Estimates, from a fitted model

For each compound: ML-estimated formation enthalpy [eV/atom]; ML-estimated thermal conductivity [W/(cm K)]
Tl$_2$Te$_3$C$_4$S$_6$ = 0.11 0.0107
Rb$_3$NaO$_2$ = -1.24 0.0117
ErH3 = -0.62 0.067
Rb2AgLuCl6 = -2.12 0.0059
ErO4Sb = -2.70 0.056
V7Tb5 = 0.03 0.0488
Ga4Ca = -0.36 0.254
TaCd$_2$ = 0.12 0.222
K$_{10}$Pb$_3$I$_{16}$ = -1.30 0.00418
La$_2$AlFeO$_6$ = -3.25 0.0472
CeSn$_2$ = -0.68 0.106
SbSeCl [Pnma] = -0.56 0.0111
Cs$_2$F$_6$Te = -2.58 0.0068
EuGa$_6$ = -0.36 0.085
K6SiS3O14 = -2.21 0.0110
ZrCoB$_2$ = -0.78 0.266